Machine-learning estimates, not calculations

Compound; Space group; System; Functional; Remark; Result
wurtzite beryllium oxide; P63mc; Mg at the Be position adjacent to a Cu interstitial (Mg_{Be}–Cu_{i}); ML-estimated HSE06 hybrid DFT; shallow levels aren't counted; (−2/−3) triple acceptor level above the valence band 9.31 eV
diamond (carbon); -; Ge on a lattice site adjacent to a Na interstitial (Ge_{C}–Na_{i}); ML-predicted HSE06 hybrid DFT; -; E_b ((Ge_{C}-Na_{i})⁺¹ formed from Ge_{C}⁰ + Na_{i}⁺¹, > 0 is attractive) -0.12 eV
alpha-Al2O3; R-3c; Fe on Al's site next to Mn on Al's site; estimated HSE06 hybrid DFT; -; E_b (E_F at midgap, > 0 is attractive) 0.41 eV
rhombohedral lanthanum aluminate; -; Ca at the Al position adjacent to N at the O position (Ca_{Al}–N_{O}); surrogate HSE06 hybrid DFT; -; E_b (neutral defects, > 0 is attractive) 1.34 eV
fluorite calcium fluoride; -; Li interstitial adjacent to a N interstitial (Li_{i}–N_{i}); surrogate HSE06 hybrid DFT; -; E_b (E_F at midgap, > 0 is attractive) 0.95 eV
Cu2O; Pn-3m; Co migration by the interstitial mechanism, cuprite, charge +2; surrogate HSE06 hybrid DFT; -; migration barrier 0.64 eV
ZnS (zinc sulfide); F-43m; Al_{i} diffusion, zinc-blende, q = +3; ML-HSE06 hybrid DFT; -; migration barrier 1.61 eV
diamond cubic silicon; -; Be on a lattice site adjacent to Ge on a lattice site (Be_{Si}–Ge_{Si}); estimated HSE06 hybrid DFT; -; E_b ((Be_{Si}-Ge_{Si})⁻² formed from Be_{Si}⁻² + Ge_{Si}⁰, > 0 is attractive) -0.01 eV
Ge; Fd-3m; Co migration by the interstitial mechanism, diamond-cubic, charge 0; ML-predicted r2SCAN meta-GGA; -; migration barrier 0.15 eV
2H-tungsten disulfide; -; Nb at the W position adjacent to a Ni interstitial (Nb_{W}–Ni_{i}); ML-HSE06 hybrid DFT; shallow levels aren't counted; (0/−1) acceptor level above the valence band 1.17 eV
SiO2; P3221; Au migration by the interstitial mechanism, α-quartz, charge 0; surrogate r2SCAN meta-GGA; -; migration barrier 0.32 eV
zinc-blende GaAs; F-43m; C on As's site next to La on Ga's site; estimated HSE06 hybrid DFT; -; E_b (E_F at the CBM, > 0 is attractive) 0.39 eV